Estimates from a network trained on simulations (not simulated directly).

Task: estimate the ML-r2SCAN+rVV10 result for amorphous Zr14S64Te22 (remark: a learned potential made the glass).
Answer: mass density 3.7 g/cm^3

Q: What does ML-r2SCAN+rVV10 with HSE06 band edges give for monolayer h-BN on ZrN(100) (remark: this method failed a lab check)?
A: The electron Schottky barrier is 0.7 eV.

Task: estimate the ML-r2SCAN and r2SCAN+rVV10 result for In2Sr9Ra2Se12O2 in Cccm.
Answer: high-frequency dielectric constant 5.0

Q: What does ML-HSE06 + SOC give for the junction between InAs and Cd0.875Mg0.125S0.8125Te0.1875 grown on InAs(110) (remark: this method failed a lab check)?
A: The valence band offset (InAs relative to Cd0.875Mg0.125S0.8125Te0.1875) is 0.8 eV.